At the ML-r2SCAN+rVV10 with HSE06 band edges level, P63/mmc Ta2AlC(0001) on Fm-3m HfO2(110) (remark: this method failed a lab check) shows an electron barrier of 1.0 eV.
According to ML-DFT-HSE06, Bi4ErSbO10 (R3m, no. 160) has an electronic permittivity of 5.1.
At the ML-r2SCAN with hybrid band edges level, amorphous Sr0.9Hf0.1O1.1 on InSb (remark: a learned potential made the glass; this method failed a lab check) shows an electron barrier of 2.5 eV.
According to an ML model of a dielectric-dependent hybrid+SOC, a β-(AlxGa1−x)2O3 (x = 0.25)/β-Al1.25In0.5Ga0.25O3 heterostructure (substrate: β-Al0.25In0.25Ga1.5O3(−201)) (remark: this method failed a lab check) has an electron barrier from the first layer into the second of 0.4 eV.
At the ML-DFT-HSE06 level, PrZr2AsPb6O14 (I4_1/amd, no. 141) shows an electronic permittivity of 5.0.
At the ML-DFT-HSE06 level, CsLaSi(HfN2)4 (I-4) shows an electronic permittivity of 5.7.
At the ML-r2SCAN+rVV10 with HSE06 band edges level, Ti3B4 (001) on a rhombohedral lanthanum aluminate (11-20) substrate (remark: this method failed a lab check) shows an electron barrier of 0.9 eV.
According to ML-DFT-r2SCAN, a film of crystalline IrRu on a-ZrO2, interfacial oxygen 7 nm⁻² (remark: a learned potential made the glass; this method failed a lab check) has an effective work function of 5.8 eV.
At the ML-DFT-r2SCAN level, a-AlBLiSiOx (Al:B:Li:Si = 86:8:3:3) (remark: a learned potential made the glass) shows a static dielectric constant of 8.
At the ML-r2SCAN+rVV10 level, a-Hf-B-O-N (cation ratio Hf:B = 82:18, N/(N+O) = 0.5) (remark: a learned potential made the glass) shows a Young's modulus of 155 GPa.
At the ML-DFT-r2SCAN level, Re6Cu3GaNaTe3S10 (Imm2, no. 44) shows an electron effective mass of 2.7 m_e.
According to ML-DFT-r2SCAN, a (101)-oriented GdInO3 surface (Pnma, no. 62) has an ionization potential of 5.6 eV.